Estimates, from a fitted model

ML-estimated bulk modulus [gigapascals]:
S₄TbV 61
HfLaVYb 48
CoCrPt 210
Br₃OV 11
Al₅CoO₁₀Sm 200
In₂Si₂Yb 61
Tl₁.₉₅Cd₀.₀₅Mn₂O₇ 210
SrGaS2.425O0.075 51
H₄CSN₂O₃ 14
TiZrIn₀.₅Tl₀.₅C (space group P6₃/mmc, hexagonal) 130
Rb2H2PtC4N4O 14
O₃PtSr 150
BaCa₃O 28
MoN₂O 58
W₀.₀₁Yb₁.₉₉O₃ 150
AsCN₂ 22
CoMnO₂ 160
SrLiF3 79
CuH₆Sr₂ 43
TiSn (space group P4/nmm) 100
MgP₂ (space group P4₁2₁2, tetragonal) 51
Ba0.05Eu0.95MnO3 170
Re3Ge6.54Ga0.46 170
As₁₅BRe₆ 170